Machine-learning estimates, not calculations

3C-SiC (F-43m), nearest-neighbor pair of beryllium replacing a carbon atom and arsenic substituting for silicon by estimated HSE06 => binding energy at E_F = mid-gap 1.69 eV